Compound  Functional  Remark  Unrelaxed W_ad [J/m2]
Tl3Co on amorphous Al2O3  ML-r2SCAN meta-GGA  a learned potential made the glass  0.3